# Values estimated by a neural network for materials that may not exist (not simulated directly)

With an ML model of a learned potential, we obtain for melt-quenched amorphous Si–Te–Se (9 at.% Si, 11 at.% Te and 80 at.% Se) a mass density of 4.1 g/cm3.
Calculations on melt-quenched amorphous lanthanum zirconium oxide (Zr/(La+Zr) = 0.21) with ML-r2SCAN+rVV10 (remark: a learned potential made the glass) yield a Young's modulus (Y) of 87 GPa.
Calculations on a CdAu$_{2}$SnS$_{4}$(010) slab (P2/c, monoclinic) with ML-r2SCAN+rVV10 yield an ionization energy of 5.9 eV.
With ML-DFT (r2SCAN), we obtain for Cu$_{3}$Be$_{8}$Si (I4/mmm, tetragonal) a predicted bandgap of 0.0 eV.
Calculations on the $\mathrm{P_{i}}$ defect in zinc tin phosphide (ZnSnP$_{2}$) (I-42d, tetragonal) with ML-r2SCAN with HSE06 band edges (remark: further charges may be stable) yield a transition level ε(0/−) measured from the VBM of 1.2 eV.
Calculations on Fm-3m CoSi2(110) on P63/mmc InSe(0001), fit 2 with ML-r2SCAN+rVV10 with HSE06 band edges (remark: this method failed a lab check) yield an electron injection barrier of 0.1 eV.
With ML-r2SCAN+U, we obtain for the (11-20) surface of TaCu5Ni2O8 (P63/m) a surface energy σ of 0.8 J/m².
Calculations on the $\mathrm{O_{i}}$ defect in BaMgW$_{2}$O$_{8}$ (P-1, triclinic) (under the most favorable growth conditions for the defect) with ML-r2SCAN with HSE06 band edges (remark: further charges may be stable) yield a formation energy for E$_{F}$ in the middle of the band gap of 2.0 eV.
With ML-r2SCAN with HSE06's shift, we obtain for melt-quenched amorphous zirconium aluminum hafnium silicon oxide (Al/(Zr+Al+Hf+Si) = 0.32, Hf/(Zr+Al+Hf+Si) = 0.14, Si/(Zr+Al+Hf+Si) = 0.1) (remark: a learned potential made the glass; this method failed a lab check) a predicted Tauc gap energy E$_{T}$ of 5.4 eV.
Calculations on Y$_{2}$GeO$_{5}$(20-1) on top of NaInSe$_{2}$(01-12) with ML-r2SCAN+rVV10 with HSE06 band edges yield an E$_{v}$(film) - E$_{v}$(substrate) of -1.7 eV.
With ML-r2SCAN with HSE06 band edges, we obtain for O on As's site in CaZn2As2 (P-3m1) (in the growth that favours it most) (remark: further charges may be stable) a formation energy for E$_{F}$ in the middle of the band gap of 2.0 eV.
With ML-r2SCAN+rVV10 with HSE06 band edges, we obtain for hexagonal GaN(10-10) on top of Cu$_{2}$MnSiP$_{4}$(110) (Pmn2$_{1}$) an E$_{v}$(film) - E$_{v}$(substrate) of -1.5 eV.
With ML-DFT (r2SCAN), we obtain for V3Co2Ir3 (P4mm) a compression modulus of 254 GPa.
With ML-r2SCAN+rVV10, we obtain for the Ir(111)/1L-SnSe contact an unrelaxed W$_{sep}$ of 1.8 J/m².
Calculations on HfV$_{7}$ (C2/m, monoclinic) with ML-DFT (r2SCAN) yield a compression modulus of 124 GPa.
Calculations on ZrIn$_{3}$ (P4/mbm, tetragonal) with ML-DFT (PBEsol) yield a ΔE$_{f}$ of -0.3 eV/atom.